Surrogate-model predictions

We ran ML-r²SCAN+rVV10 on P4/nmm NdOCl(001) on R-3m Ba3P2O8(0001) and found that its work of separation is 0.26 J/m².
We ran ML-r²SCAN+rVV10 on orthorhombic Cu3Sn(001) deposited on L12 VIr3(100) and found that its work of separation is 3.92 J/m².
When β-Mo2N(100) deposited on orthorhombic YGe(001) is calculated with ML-r²SCAN+rVV10, the work of separation is 2.24 J/m².
We ran ML-r²SCAN+rVV10 on tetragonal InBi(001) deposited on C15 YNi2(100) and found that its work of separation is 2.24 J/m².
We ran ML-r²SCAN+rVV10 on a RuAl(110) coating on Si-terminated RuSi(111) (remark: this method has passed no lab check, and failed one on pairs that react) and found that its work of separation is 3.92 J/m².
We ran ML-r²SCAN+rVV10 on tetragonal FePt(001) deposited on orthorhombic YCuS2(100) (remark: this method failed a lab check: work of separation) and found that its work of separation is 1.99 J/m².
We ran ML-r²SCAN+rVV10 on P-6m2 TaN(10-11) on P-3m1 CaZn2As2(0001) (remark: this method failed a lab check: work of separation) and found that its work of separation is 2.35 J/m².
When orthorhombic Nb2B3(010) deposited on tetragonal BaS3(001) is calculated with ML-r²SCAN+rVV10 (remark: this method failed a lab check: work of separation), the work of separation is 2.94 J/m².
When orthorhombic V6Si5(010) deposited on hexagonal BaAg5(11-21) is calculated with ML-r²SCAN+rVV10, the work of separation is 2 J/m².
When Ccce AuSn4(110) on Fm-3m Al(111) is calculated with ML-r²SCAN+rVV10, the work of separation is 1.34 J/m².
When tetragonal Fe2B(101) deposited on rhombohedral Ni3Se2(01-12) is calculated with ML-r²SCAN+rVV10, the work of separation is 1.93 J/m².
When trigonal IrGe4(10-10) deposited on orthorhombic YCuS2(100) is calculated with ML-r²SCAN+rVV10 (remark: this method failed a lab check: work of separation), the work of separation is 0.88 J/m².
When hexagonal PbI2(0001) [4H polytype] deposited on β-ZrMo2O8(20-1) is calculated with ML-r²SCAN+rVV10, the work of separation is 0.28 J/m².
We ran ML-r²SCAN+rVV10 on hexagonal Dy(10-11) deposited on rhombohedral MoS2(0001) (remark: this method failed a lab check: work of separation) and found that its work of separation is 1.71 J/m².
When hexagonal Sr(0001) deposited on zircon-type CaCrO4(100) is calculated with ML-r²SCAN+rVV10 (remark: this method failed a lab check: work of separation), the work of separation is 2.5 J/m².
When Cu(001) on Si3N4(10−10) (β-silicon nitride structure) is calculated with ML-r²SCAN+rVV10 (remark: this method failed its lab check), the work of separation is 1.96 J/m².
We ran ML-r²SCAN+rVV10 on Fm-3m Ir(111) on Pm-3m LaZn(100) and found that its work of separation is 4.12 J/m².
When tetragonal HfH2(101) deposited on tetragonal SrMoO4(112) is calculated with ML-r²SCAN+rVV10 (remark: this method failed a lab check: work of separation), the work of separation is 1.13 J/m².
We ran ML-r²SCAN+rVV10 on fluorite-type PrH2(111) deposited on trigonal La2O3(0001) (remark: this method failed a lab check: work of separation) and found that its work of separation is 1.68 J/m².
We ran ML-r²SCAN+rVV10 on Pm-3m HoTl(100) on R-3m BaTiF6(10-10) (remark: this method failed a lab check: work of separation) and found that its work of separation is 1.78 J/m².
When Pm-3n W(111) on P-3m1 Sb2Te(0001) is calculated with ML-r²SCAN+rVV10, the work of separation is 3.26 J/m².
We ran ML-r²SCAN+rVV10 on trigonal Sb2Te(0001) deposited on trigonal CaCd2P2(0001) (remark: this method failed a lab check: work of separation) and found that its work of separation is 0.63 J/m².
When tetragonal CoSn2(101) deposited on monoclinic LaNbO4(110) is calculated with ML-r²SCAN+rVV10 (remark: this method failed a lab check: work of separation), the work of separation is 0.55 J/m².
We ran ML-r²SCAN+rVV10 on tetragonal TaMoN(001) deposited on cubic ScAs(100) and found that its work of separation is 1.28 J/m².